Output of a DFT surrogate for possibly hypothetical materials:

[ML-HSE06 with spin–orbit coupling] junction between In0.1875Al0.5Ga0.3125As and AlAsP (25% P) on Ge(110) (remark: this method failed a lab check): hole barrier from the first layer into the second = 0.49 eV
[ML-HSE06 with spin–orbit coupling] junction between CdTe and MgSTe (87.5% Te) on Zn0.5Mg0.5Te(110) (remark: this method failed a lab check): hole barrier from the first layer into the second = 0.89 eV
[ML-HSE06 with spin–orbit coupling] Si0.59375Ge0.40625/Si0.96875Ge0.03125 on Si0.5Ge0.5(001) (remark: this method failed a lab check): hole barrier from the first layer into the second = 0.19 eV
[ML-HSE06 with spin–orbit coupling] junction between GaSb and InAlAs (75% In) on In0.175Ga0.825As(001) (remark: this method failed a lab check): hole barrier from the first layer into the second = 0.99 eV
[ML-HSE06 with spin–orbit coupling] junction between In0.375Ga0.625As0.4375Sb0.5625 and In0.5Al0.5As0.75Sb0.25 on InAs0.1875P0.8125(110) (remark: this method failed a lab check): hole barrier from the first layer into the second = 0.52 eV
[ML-HSE06 with spin–orbit coupling] junction between In0.125Al0.375Ga0.5P and Al0.5Ga0.5As0.4375Sb0.5625 on InP(001) (remark: this method failed a lab check): hole barrier from the first layer into the second = -0.55 eV
[ML-HSE06 with spin–orbit coupling] In0.3125Ga0.6875As0.3125Sb0.6875/InAs on GaAs(110) (remark: this method failed a lab check): hole barrier from the first layer into the second = 0.60 eV
[ML-HSE06 with spin–orbit coupling] Al0.8125Ga0.1875As0.4375Sb0.5625/Al0.4375Ga0.5625Sb on Al0.3125Ga0.6875Sb(110) (remark: this method failed a lab check): hole barrier from the first layer into the second = -0.32 eV
[ML-HSE06 with spin–orbit coupling] In0.5Ga0.5P/AlAs on InP(001) (remark: this method failed a lab check): hole barrier from the first layer into the second = 0.12 eV
[ML-HSE06 with spin–orbit coupling] junction between AlGaAs (18.75% Al) and AlP on In0.25Al0.75As(001) (remark: this method failed a lab check): hole barrier from the first layer into the second = 0.73 eV
[ML-HSE06 with spin–orbit coupling] Al0.75Ga0.25As/In0.6875Al0.3125As on InAs(001) (remark: this method failed a lab check): hole barrier from the first layer into the second = 0.03 eV
[ML-HSE06 with spin–orbit coupling] Al0.625Ga0.375As0.875P0.125/In0.25Al0.75As0.875Sb0.125 on GaAs(001) (remark: this method failed a lab check): hole barrier from the first layer into the second = -0.35 eV